Estimates for ideal, clean interfaces

Crystal  Theory  Separation work [J/m2]
Pm-3m HoTl(110) on Fm-3m LaMg3(110)  ML-estimated r2SCAN+rVV10  1.94